Calculated results with some random noise added

[approximate DFT-HSE06] Ge [Fd-3m], Ti migration by the interstitial mechanism, diamond-cubic, charge +1, unpaired electrons: 3: migration barrier (in all three dimensions) = 1.61 eV
[approximate DFT-HSE06] wurtzite GaN [P63mc], O on N's site next to a vacancy of Ga: binding energy (positive if they attract) (Fermi level at the conduction band's bottom) = 2.52 eV
[approximate DFT-HSE06] monoclinic ZrO2 [P2_1/c], (Si_Zr–Mg_Zr) defect complex (remark: the host may rearrange around Mg_Zr–Si_Zr(0)): binding energy (positive if they attract) (between neutral defects) = 1.26 eV
[approximate DFT-HSE06] quartz (SiO2) [P3_221], (N_O–Ge_Si) defect complex: binding energy (positive if they attract) (between neutral defects) = 0.76 eV
[approximate DFT-HSE06] Si2N2O [Cmc21], O on N's site next to a vacancy of Si (remark: O_N–v_Si(-3) may not be converged; O_N–v_Si can rearrange into a lower defect; v_Si(-4) may not be converged; v_Si can rearrange into a lower defect): binding energy (positive if they attract) (O_N(+1) + v_Si(-4) → O_N–v_Si(-3)) = 5.63 eV
[approximate DFT-HSE06] sapphire (Al2O3), (Y_Al–Cl_O) defect complex: binding energy (positive if they attract) (Cl_O(+1) + Y_Al(0) → Cl_O–Y_Al(+1)) = 0.92 eV
[approximate DFT-HSE06] HfO2 [Pca21], C on O's site next to a vacancy of O: binding energy (positive if they attract) (Fermi level at the conduction band's bottom) = -0.14 eV
[approximate DFT-HSE06] 3C-SiC [F-43m], (H_i–O_C) defect complex: binding energy (positive if they attract) (O_C(+2) + H_i(+1) → O_C–H_i(+3)) = -1.05 eV